Ta₃Ag₂₆BiTe₆ (tantalum silver bismuth telluride) (space group P4/mbm); ML-r2SCAN+rVV10; dielectric loss factor ε″ at 633 nm wavelength: 19.9
Zr₂Ru₅Pt₅ intermetallic (space group C2/m); ML-DFT (r2SCAN); dielectric loss factor ε″ at 633 nm wavelength: 33.0
Ni₃CuO₄ (nickel copper oxide) (space group P4/mmm); ML-DFT (r2SCAN); dielectric loss factor ε″ at 633 nm wavelength: 5.6
ordered Ba₀.₅Sr₀.₅Mg (space group Fm-3m); ML-DFT (r2SCAN); dielectric loss factor ε″ at 633 nm wavelength: 12.9